Surrogate-model predictions

According to surrogate DFT-HSE06, Si on Ga's site next to interstitial Be in wurtzite GaN (space group P63mc) has a binding energy E_b (energy released on pairing) for neutral pair from neutral constituents of -0.2 eV.

According to ML-estimated DFT-HSE06, the Mn–Mn complex (Mn_In–Mn_In) in cubic indium(III) phosphide (space group No. 216) has a binding energy E_b (energy released on pairing) for (Mn_In-Mn_In)× formed from Mn_In× + Mn_In× of 0.3 eV.

At the surrogate DFT-HSE06 level, Si on N's site next to interstitial K in h-BN (space group P63/mmc) shows a binding energy E_b (energy released on pairing) for (Si_N-Kᵢ)• formed from Si_N× + Kᵢ• of 0.83 eV.

According to surrogate DFT-HSE06, the F–Mg complex (Fᵢ–Mg_C) in cubic diamond (carbon) has a binding energy E_b (energy released on pairing) for n-type limit, E_F = E_c of -1.09 eV.